Estimates, from a fitted model

Columns: ML-estimated bandgap [eV]; ML-estimated Vickers hardness [gigapascals]; ML-estimated linear thermal expansivity [10⁻⁶/K]
Co2CrAl3O8 [R-3m] 3.17 15 7.8
Ga2Te5AsRuS 0.71 2.1 14
La0.1MnBi1.9O4 2.19 3.1 10
Rb2HgSe2 [Pbam] 2.68 0.63 27
NaInS1.8Se0.2 2.83 1.5 20
MnLa2Te4 0.79 1.8 13
Yb0.06Sc0.94N 1.26 21 9
Ba0.39Sr1.61ZnWO6 3.63 8 11
Sc2Te2.7S0.3 0.61 2.3 15
Cs0.3K0.7AsF6 7.59 1.0 34
InPb3SI7 2.05 0.64 26
Ba3Fe2O6 2.45 4.3 11
Cs0.9Rb0.1F 9.55 0.49 33
Sr2GeTe2Se2 1.25 1.9 17
CsLa3GeS7 3.02 3.5 14
K2ZnSi3Se8 3.07 2.0 20